ML-DFT-HSE06 predicts that Co1 Cu2 O5 S2 Sc2 Sr2 in I4/mmm, No. 139 has an estimated band gap of 2.80 eV.
ML-DFT-HSE06 predicts that Bi2 K18 O4 Pt1 Rb3 S6 in I4/mmm, No. 139 has an estimated band gap of 0.62 eV.
ML-DFT-HSE06 predicts that As1 P1 Sn1 Zn1 in Pna21, No. 33 has an estimated band gap of 1.24 eV.
ML-DFT-HSE06 predicts that P1 Pb3 Sr5 in P63/mcm, No. 193 has an estimated band gap of 0.00 eV.
ML-DFT-HSE06 gives O12 U1 W1 Y4 in P21, No. 4 an estimated band gap of 3.60 eV.
ML-DFT-HSE06 predicts that As2 Cu1 F12 in Pmmm, No. 47 has an estimated band gap of 4.77 eV.
ML-DFT-HSE06 gives Mg1 O8 V3 Zn2 in C2/m, No. 12 an estimated band gap of 1.78 eV.
ML-DFT-HSE06 gives Na2Zn4In3AsS11 in R3 an estimated band gap of 2.60 eV.
ML-DFT-HSE06 predicts that Ir3 Rh3 W2 in P-6m2, No. 187 has an estimated band gap of 0.00 eV.
ML-DFT-HSE06 predicts that Cd1 Fe4 O12 V2 in P1, No. 1 has an estimated band gap of 3.28 eV.
ML-DFT-HSE06 predicts that Co3 Ni17 P6 Y2 in Cm, No. 8 has an estimated band gap of 0.00 eV.
ML-DFT-HSE06 predicts that Cl3 Sb1 V1 in P63/mmc, No. 194 has an estimated band gap of 1.78 eV.